| formula | symmetry | functional | cohesive energy (E_coh) [eV per atom] |
|---|---|---|---|
| Cs2TlCd2F7 | I4/mmm | ML-r²SCAN | 3.52 |
| Rh2V2WCd3 | P4/mmm | ML-r²SCAN | 4.08 |
| cubic Al1 Co4 Sc1 | F-43m | ML-r²SCAN | 4.69 |
| tetragonal Ge4 Hf1 Ta2 Y2 | P4_1 | ML-r²SCAN | 5.90 |
| rhombohedral Ag1 Pt2 Zr1 | R-3m | ML-r²SCAN | 5.77 |
| tetragonal Ag2 Hf1 Ir5 | I4/mmm | ML-r²SCAN | 6.23 |
| triclinic C17H12F2N2O2Pb | P-1 | ML-r²SCAN+rVV10 | 5.26 |
| triclinic Co1 F6 Ge1 Mn1 Na1 | P1 | ML-r²SCAN | 4.19 |
| tetragonal Au4 B3 Ge1 Hf2 | P-4m2 | ML-r²SCAN | 5.15 |
| monoclinic Au1 Nb2 S6 | C2/m | ML-r²SCAN+rVV10 | 4.85 |
| tetragonal Ga2 K1 Li1 Te4 | I-4 | ML-r²SCAN+rVV10 | 3.04 |
| monoclinic Cl4 Cu1 Re1 | C2/m | ML-r²SCAN+rVV10 | 3.71 |
| orthorhombic Cl2 Cu5 | Ibam | ML-r²SCAN | 3.31 |
| orthorhombic Ge1 Mn2 Pd3 | Pmmm | ML-r²SCAN | 4.23 |
| monoclinic Ni2 Rh1 Se6 | C2/m | ML-r²SCAN | 3.69 |
| orthorhombic Ni1 Si3 Sr2 | Fmmm | ML-r²SCAN | 4.26 |